Q: What does ML-HSE06 give for Ga-site Mg (Mg_{Ga}) in cubic InGa₃P₄ in No. 215 (remark: further charges may be stable)?
A: The charge-state transition level (0/-) referenced to the VBM is 0.1 eV.